Source of all values: a machine-learned model estimating the named method's output, not calculations or measurements. Some random noise has been added.

The neutral-interstitial binding energy obtained with estimated HSE for the complex formed when interstitial lithium joins a vacancy with one Zn on neighbouring lattice sites in Si is 1.6 eV.
We consider the complex formed by substitutional B and interstitial Al (B_Ge–Al_i) in Ge, for which the estimated HSE pairing energy (neutral pair from neutral constituents, positive means attraction) is about 1.3 eV.
The table lists the estimated HSE interstitial detachment energy (cost of moving the added interstitial far from the cluster, all species neutral) for copper at an interstitial site added to the vacancy-dopant cluster B2V in Si-I as 3.2 eV.
For the bulk-to-interface transfer energy (dopant energy at the best interface site minus that in the semiconductor) of the Se_Si substitutional defect at the interface of Si(001) with an overlayer of Mo3Ge (A15) (remark: an idealized interface), estimated r²SCAN yields -2.14 eV.
The estimated r²SCAN+rVV10 result for the relaxed separation work (lower of the values for leaving the impurity on the film or on the substrate) of WB(112) coated with TiN(001), with nitrogen at 0.28 monolayer coverage at the boundary (remark: this method has passed no lab check, and failed one on pairs that react) is about 1.7 J/m².
The interstitial binding energy (relative to the existing neutral cluster and a distant neutral interstitial, positive if bound) for a single hydrogen interstitial bound to the In4V complex in diamond cubic Si, according to estimated HSE, is 1.6 eV.
System: the Ti-Ni pair (Ti_Ge–Ni_i) in Ge; functional: estimated HSE; binding energy (positive if they attract) (between neutral defects): about 1.74 eV.
Estimated r²SCAN predicts the dopant segregation energy (positive if the dopant prefers the semiconductor interior to every interface site) for antimony on a host lattice site in the interfacial region of Ti/Si(110) (remark: an idealized interface) to be about -1.1 eV.
Question: For H substituting for Ge adjacent to Se substituting for Si (HGe–SeSi) in zinc blende Si0.5Ge0.5 (alloy with ordered site occupancy), what is the binding energy of the complex for neutral defects (isolated defects minus complex) in estimated HSE? Answer: 2.8 eV.
The value we adopt for the estimated r²SCAN relaxed work of separation of the interface between Ru(0001) and PdCoO2(01-12) containing an amount of chlorine equivalent to 0.17 ML (remark: not checked against measurements) is 0.3 J/m².
The estimated HSE binding energy for neutral pair from neutral constituents (positive = bound) for a vacancy of Sn next to Fe on Sn's site in alpha-SnO (P4/nmm) is 0.4 eV.
